Machine-learning estimates, not calculations

compound & functional & remark & result \\
\hline
Ba(110)/Ni$_2$B(112) (CuAl2 structure) & surrogate r2SCAN+rVV10 & this method has passed no lab check, and failed one on pairs that react & ideal work of separation (W$_{sep}$) 2.51 J/m^2 \\
Li(100) (Im-3m)/PrB$_6$(111) (Pm-3m) interface & surrogate r2SCAN+rVV10 & - & separation work 1.59 J/m^2 \\
Na(110) on LiTaO3(10−10) (lithium niobate structure) & surrogate r2SCAN+rVV10 & this method failed a lab check: a work of adhesion's change between two substrates & ideal work of separation (W$_{sep}$) 0.77 J/m^2 \\
PdSi(011) (Pnma)/Ir$_3$Si$_4$(100) (Pnma) interface & surrogate r2SCAN+rVV10 & - & separation work 3.3 J/m^2 \\
Sr(10-11) (P6$_3$/mmc)/YSi$_2$(001) (I4$_1$/amd) interface & surrogate r2SCAN+rVV10 & - & separation work 1.77 J/m^2 \\
Pbcn Mo2C(101) on Fdd2 Sr3P4(010) & surrogate r2SCAN+rVV10 & this method failed a lab check: work of separation & separation work 2.42 J/m^2 \\
Ti$_2$O(10-10) (P-3m1)/MgGeP$_2$(001) (I-42d) interface & surrogate r2SCAN+rVV10 & this method failed a lab check: work of separation & separation work 3.41 J/m^2 \\
LuRh$_2$(110) (Fd-3m)/SrMg(110) (Pm-3m) interface & surrogate r2SCAN+rVV10 & - & separation work 2.69 J/m^2 \\
AgScSe$_2$(10-14) (P-3m1)/BaO$_2$(001) (I4/mmm) interface & surrogate r2SCAN+rVV10 & - & separation work 0.6 J/m^2 \\
Nb$_3$Pt(110) (Pm-3n)/RbHoO$_2$(10-14) (R-3m) interface & surrogate r2SCAN+rVV10 & this method failed a lab check: work of separation & separation work 1.77 J/m^2 \\
NaF(100) (Fm-3m)/HgCdTe$_2$(001) (P-4m2) [zincblende (100)] interface & surrogate r2SCAN+rVV10 & - & separation work 0.25 J/m^2 \\
Rb$_2$TeCl$_6$(100) (Fm-3m)/Ba$_2$ZnBi$_2$(010) (Ibam) interface & surrogate r2SCAN+rVV10 & - & separation work 0.31 J/m^2 \\
Al$_3$Sc(111)/Li$_2$O(110) (antifluorite structure) & surrogate r2SCAN+rVV10 & this method failed a lab check: a work of adhesion's change between two substrates & ideal work of separation (W$_{sep}$) 1.33 J/m^2 \\
Sr$_2$NBr(0001) (R-3m)/CaMg$_2$As$_2$(10-11) (P-3m1) interface & surrogate r2SCAN+rVV10 & - & separation work 0.29 J/m^2 \\
Pm-3m YZn(110) on Im-3m Mo(110) & surrogate r2SCAN+rVV10 & - & separation work 3.43 J/m^2 \\
Nb$_2$O$_5$(100) (C2/c)/SiO$_2$(101) (P4$_1$2$_1$2) interface & surrogate r2SCAN+rVV10 & - & separation work 2.63 J/m^2 \\
ZrPtGe(100) (Pnma)/LuS(100) (Fm-3m) interface & surrogate r2SCAN+rVV10 & - & separation work 2.11 J/m^2 \\
Ti$_6$O(0001) (P-31c)/LaMg$_2$(100) (Fd-3m) interface & surrogate r2SCAN+rVV10 & - & separation work 2.6 J/m^2 \\
P6/mmm BaAg5(10-10) on Im-3m Ta(110) & surrogate r2SCAN+rVV10 & - & separation work 2.75 J/m^2 \\
InTe(111) (Fm-3m)/BaMoO$_3$(111) (Pm-3m) interface & surrogate r2SCAN+rVV10 & - & separation work 1.83 J/m^2 \\
Cu$_3$Au(111) (Pm-3m)/RuO$_2$(100) (P4$_2$/mnm) interface & surrogate r2SCAN+rVV10 & - & separation work 1.65 J/m^2 \\
Mo$_2$N(100) (I4$_1$/amd)/ZnSb(010) (Pbca) interface & surrogate r2SCAN+rVV10 & this method failed a lab check: work of separation & separation work 1.83 J/m^2 \\
Fd-3m C(110) on Cmm2 V2MoO8(010) & surrogate r2SCAN+rVV10 & - & separation work 1.84 J/m^2 \\
Ho(10-10) (P6$_3$/mmc)/Pt(111) (Fm-3m) interface & surrogate r2SCAN+rVV10 & - & separation work 5.13 J/m^2 \\